Formula, Space group, Theory, Maximum plasma frequency [eV]
Ca3Y3Si4, Amm2, ML-r²SCAN, 1.91
Mg2IrSn3, Cm, ML-r²SCAN, 4.51
V3Ni4Te2Pt5, P4/nmm, ML-r²SCAN, 3.42
ScAl3Zn9, C2/m, ML-r²SCAN, 5.24